Estimates, from a fitted model

Columns: ML-estimated Knoop hardness [GPa]; ML-estimated thermal conductivity [W/m·K]; ML-estimated Debye θ [kelvins]
In4Au7Ge2 2.23 26.8 140
Ti0.11V0.89C 33.1 24.2 930
Y17Si31 4.38 24.9 380
Li2Te3Mo3O16 3.73 1.63 330
RuCu12 3.64 54 330
LuNbV 2.93 13.6 200
Hf0.12Ta0.88C0.94 21.3 34.4 590
B2SiO4F2 7.3 7.3 510
Ti0.65W0.35C 33.8 29.6 750
tetragonal Nd2CdSn2 (P4/mbm) 2.98 9.8 240
TaS2F16 1.17 1.14 170
Ti5Si2.1Al0.9 12.3 10.7 560
Ca5Hf2P6 5.2 2.21 350
Ta0.04Nb0.96Ge 7.9 12.8 410
cubic HfWSc (Im-3m) 4.14 19.3 210
Ba3Dy2Y2Ag2Se10 2.16 0.96 220
Cu2Zn0.44Cd0.56SnS4 2.78 2.80 280
HoSrBaO3 6.0 16.4 350
YbV18Fe2Si17 13.0 4.94 620
SmCuBiSe3 1.73 0.60 190
Mg0.97Zn0.03SiN2Yb0.02O0.03 16.8 16.8 850
ScN6 2.19 5.4 350
Co1.83Cr0.17FeGe 6.1 33.9 410
Au4GeB8 11.5 19.3 360